| crystal | symmetry | case | functional | remark | result |
|---|---|---|---|---|---|
| K5Pb2F13 | C2/m | F migration by the vacancy mechanism, charge: 1, path: the easiest | ML-r2SCAN on a learned potential's paths | - | migration barrier Em 0.33 eV |
| Pm-3m TbHg(110) on R-3m RbPrSe2(10-14), fit 2 | - | - | ML-r2SCAN+rVV10 | this method failed a lab check | work of separation 0.85 J/m2 |
| RuAl(110) on ZnGa2O4(001) (spinel structure) | - | - | ML-r2SCAN+rVV10 | this method failed a lab check | work of separation 1.44 J/m2 |
| tetragonal Pa₂Sn | P4₂/mnm, No. 136 | - | ML-r2SCAN | - | bulk modulus B 94 GPa |
| Cs2KYF6 | Fm-3m | - | ML-r2SCAN | - | E_form -3.61 eV per atom |
| monoclinic ZnSnO₃ | P2₁/m, No. 11 | (100) surface | ML-r2SCAN | - | surface energy γ 0.55 J/m2 |
| orthorhombic CsCuTe | Cmcm, No. 63 | - | ML-r2SCAN+rVV10 | - | effective hole mass 0.72 mₑ |
| junction between β-Ga₀.₅Al₁.₅O₃ and β-Al₀.₂₅In₀.₂₅Ga₁.₅O₃, strained to β-Al₁.₂₅Ga₀.₇₅O₃ (001) | - | - | an ML model of a dielectric-dependent hybrid + spin-orbit coupling | this method failed a lab check | conduction band discontinuity ΔEc (positive if higher in the second layer) -1.46 eV |
| rock-salt LiF (100)/monoclinic ZnWO₄ (010) junction | - | - | ML-r2SCAN+rVV10 | this method failed a lab check | work of separation 0.53 J/m2 |
| orthorhombic Cs₂Si₃Bi₃ | Pnnm, No. 58 | - | ML-r2SCAN+rVV10 | - | predicted bandgap energy 0.67 eV |
| Cmcm TaB(010) on Fm-3m BaO(100) | - | - | ML-r2SCAN+rVV10 with HSE06 band edges | this method failed a lab check | electron injection barrier -0.06 eV |
| cubic TiRhIrGa | F4̄3m, No. 216 | (110) surface | ML-RPBE | - | adsorption energy of atomic hydrogen at the GGA-RPBE level -0.49 eV |
| rhombohedral Zn₃ScN₃ | R3m, No. 160 | - | ML-B3LYP | - | predicted bandgap energy 2.03 eV |
| Ba3MgO4 | Cmmm | interstitial Mg, in the growth that favours it most | ML-r2SCAN with HSE06 band edges | further charges may be stable | ΔHf (EF = E_VBM + Eg/2) -0.62 eV |
| CdSiS3 | P-1 | Cd and Si on each other's sites, charge: 0 | ML-r2SCAN | - | ΔE for site exchange of a nearby atom pair 2.47 eV |
| hexagonal MgZn₅ | P6/mmm, No. 191 | - | ML-r2SCAN | - | resistivity ρ at 300 K 9.1 uOhm cm |
| orthorhombic Bi₂TeS₂ | Pnma, No. 62 | (100) surface | ML-r2SCAN+rVV10 | - | ionization potential (IP) 5.47 eV |
| amorphous As22Se29Te49 | - | - | ML-r2SCAN with HSE06's shift | a learned potential made the glass; this method failed a lab check | predicted Tauc bandgap Eg 0.80 eV |
| crystalline HfTaN2 on amorphous Al2O3 | - | - | ML-r2SCAN | a learned potential made the glass; this method failed a lab check | gate electrode EWF 4.61 eV |
| YGa₂/O-terminated diamond (111) | - | - | ML-r2SCAN with HSE06 band edges | this method failed a lab check | electron injection barrier 4.42 eV |
| orthorhombic Cs₂CN₂ | Immm, No. 71 | - | ML-r2SCAN+rVV10 | - | shear modulus of elasticity 7.5 GPa |
| oP₁₀-CrB₄ (001)/trigonal ZrTe₂ (0001) junction | - | - | ML-r2SCAN+rVV10 | this method failed a lab check | work of separation 0.83 J/m2 |
| hexagonal BaNiPtSi₂ | P6mm, No. 183 | - | ML-r2SCAN | - | E_form -0.72 eV per atom |
| monoclinic CaLa₈Sn₆Pd₂Ru | P2₁/m, No. 11 | - | ML-PBEsol | - | shear modulus of elasticity 25.7 GPa |